Surrogate-model predictions (not calculations).

compound & space group & system & method & result \\
\hline
In₂Al₃MoS₈ & P2₁ & - & ML-r²SCAN & hole DOS effective mass 5.3 mₑ \\
P63/mmc V2AlC(0001) on Pm-3m HoMg(100) & - & - & ML-r2SCAN+rVV10 & contact potential difference Φ(V₂AlC) − Φ(HoMg) 1.76 eV \\
Ge₂CuSi & Pmmn & - & ML-r²SCAN & 700–1350 nm absorption cross section per volume of a sphere in water in the small-particle limit 4.51 μm²/μm³ \\
YGaMg₃₀O₃₂ & P4/mmm & - & ML-r²SCAN & energy offset between the first and second valence bands 2.129 eV \\
Zr₃Ni₃Ga₂ & P6₃/mcm & - & ML-r²SCAN & C11 230 GPa \\
ZrNb₂Pd₅B₂ & I4/m & - & ML-r²SCAN & Fermi velocity v_F (rms) 3.23 ×10⁵ m/s \\
C4H5ON2Br & P-1 & (011) surface & ML-r²SCAN & height of occupied surface states above the valence-band maximum (VBM) 0.203 eV \\
Ca5Al12Co2Cu5 & R-3m & - & ML-r²SCAN & figure of merit ρ_0λ 26.5 ×10⁻¹⁶ Ω m² \\